Predictions of a model fitted to DFT (not simulated directly):

nitinol on cadmium selenide (000-1) by ML-DFT-r2SCAN → interfacial energy σ -0.21 J/m2